Estimated by a model fitted to DFT

At the ML-estimated HSE06 level, a complex of substitutional Al on the Si sublattice and a vacant Si site in silicon (remark: shallow levels aren't counted) shows a transition level above valence band (+1/0) of 0.21 eV. At the ML-HSE06 level, the Cu_Hf-Cu_i pair in monoclinic HfO2 (remark: shallow levels aren't counted) shows a transition level for 0/-1 relative to the VBM of 2.66 eV.